Machine-learning estimates, not calculations

{"formula": "Pnma Ca2Sn(001) on P-3m1 CaMg2N2(0001)", "xc": "ML-estimated r²SCAN+rVV10", "work of separation [J/m²]": 0.91}
{"formula": "rock-salt HoAs(100) deposited on cubic Rb2O(111)", "xc": "ML-estimated r²SCAN+rVV10", "remark": "this method failed a lab check: work of separation", "work of separation [J/m²]": 0.38}